Machine-learning estimates, not calculations

Nb(110) deposited on YSi(001)
functional: ML-estimated r2SCAN+rVV10
work of separation: 2.8 J/m²

FePt(001) deposited on LaP(100)
functional: ML-estimated r2SCAN+rVV10
remark: this method failed a lab check: work of separation
work of separation: 2.4 J/m²

P21/c TaON(111) on I4/mmm Sr2TiO4(001)
functional: ML-estimated r2SCAN+rVV10
work of separation: 0.8 J/m²

WSi2(001) deposited on Ti2N(110)
functional: ML-estimated r2SCAN+rVV10
work of separation: 4.5 J/m²

YGe(001) deposited on Pt3Ge(112)
functional: ML-estimated r2SCAN+rVV10
work of separation: 3.4 J/m²

Zr9S2(001) deposited on LaSe(100)
functional: ML-estimated r2SCAN+rVV10
work of separation: 1.6 J/m²

I4/mmm MoSi2(110) on Pnma NaMgF3(010)
functional: ML-estimated r2SCAN+rVV10
remark: this method failed a lab check: work of separation
work of separation: 0.7 J/m²

Pd3Te2(110) deposited on NaErS2(0001)
functional: ML-estimated r2SCAN+rVV10
remark: this method failed a lab check: work of separation
work of separation: 0.7 J/m²

Si(111) deposited on BeTe(111)B
functional: ML-estimated r2SCAN+rVV10
work of separation: 0.9 J/m²

Pm-3m TiIr3(110) on Pnma YAlO3(100)
functional: ML-estimated r2SCAN+rVV10
remark: this method failed a lab check: work of separation
work of separation: 2.6 J/m²

fcc Co(111) deposited on TbTe(100)
functional: ML-estimated r2SCAN+rVV10
work of separation: 2.2 J/m²

YbPd(111) deposited on AlB2-type YSi2(11-20)
functional: ML-estimated r2SCAN+rVV10
work of separation: 2.7 J/m²

Sc5Ge3(10-10) deposited on ZrAl3(101)
functional: ML-estimated r2SCAN+rVV10
work of separation: 2.7 J/m²

Cd(0001)–MoB(112) (α-MoB type) interface
functional: ML-estimated r2SCAN+rVV10
remark: this method has passed no lab check, and failed one on pairs that react
work of separation: 1.9 J/m²

hexagonal La(0001) deposited on Ti2O3(11-20)
functional: ML-estimated r2SCAN+rVV10
work of separation: 1.9 J/m²

Im-3m Na(111) on Fddd Ag2SeO4(001)
functional: ML-estimated r2SCAN+rVV10
remark: this method failed a lab check: work of separation
work of separation: 1.3 J/m²